ML estimates

## Bi₂S₆O₂₁ (P1̄, No. 2), interstitial H, under the most favorable growth conditions for the defect
ML-r²SCAN+rVV10 with HSE06 band edges results
remark: further charges may be stable
defect formation energy with EF halfway between the VBM and CBM: 0.8 eV

## Zn₂SnO₄ (Imma, No. 74), substitutional F on the O site, under the most favorable growth conditions for the defect
ML-r²SCAN with HSE06 band edges results
remark: further charges may be stable
defect formation energy with EF halfway between the VBM and CBM: -0.8 eV

## BaY2Si2O7F2 (P-1), As on Si's site, in the growth that favours it most
ML-r²SCAN with HSE06 band edges results
remark: further charges may be stable
defect formation energy with EF halfway between the VBM and CBM: 1.0 eV

## Bi₃GaSe₆ (R3m, No. 160), Se monovacancy, under the most favorable growth conditions for the defect
ML-r²SCAN+rVV10 with HSE06 band edges results
remark: further charges may be stable
defect formation energy with EF halfway between the VBM and CBM: 0.5 eV

## ZnGa2SiAs4 (I-4), Eu on Zn's site, in the growth that favours it most
ML-r²SCAN+rVV10 with HSE06 band edges results
remark: further charges may be stable
defect formation energy with EF halfway between the VBM and CBM: 2.5 eV

## KLi₄NbO₅ (P1̄, No. 2), substitutional Ba on the K site, under the most favorable growth conditions for the defect
ML-r²SCAN with HSE06 band edges results
remark: further charges may be stable
defect formation energy with EF halfway between the VBM and CBM: -0.5 eV

## ordered CuInSe₀.₅S₁.₅ (C2, No. 5), In monovacancy, under the most favorable growth conditions for the defect
ML-r²SCAN with HSE06 band edges results
remark: further charges may be stable
defect formation energy with EF halfway between the VBM and CBM: 2.3 eV

## SrSnWO₆ (P3̄1c, No. 163), substitutional La on the Sr site, under the most favorable growth conditions for the defect
ML-r²SCAN with HSE06 band edges results
remark: further charges may be stable
defect formation energy with EF halfway between the VBM and CBM: -1.1 eV

## Cs2NaErCl6 (Fm-3m), Mg on Er's site, in the growth that favours it most
ML-r²SCAN+rVV10 with HSE06 band edges results
remark: further charges may be stable
defect formation energy with EF halfway between the VBM and CBM: -0.5 eV

## AlF3 (Cmcm), interstitial H, in the growth that favours it most
ML-r²SCAN with HSE06 band edges results
remark: further charges may be stable
defect formation energy with EF halfway between the VBM and CBM: 1.9 eV

## CaCd₃S₄ (Pmn2₁, No. 31), substitutional Li on the Ca site
an ML model of the study of a defect (r²SCAN, against HSE06's band edges) results
remark: further charges may be stable
formation energy of the defect with the Fermi level at mid-gap, under growth conditions that favour it: 0.3 eV

## Pb₃SnO₅ (P2₁, No. 4), substitutional Y on the Pb site
an ML model of the study of a defect (r²SCAN, against HSE06's band edges) results
remark: further charges may be stable
formation energy of the defect with the Fermi level at mid-gap, under growth conditions that favour it: 0.6 eV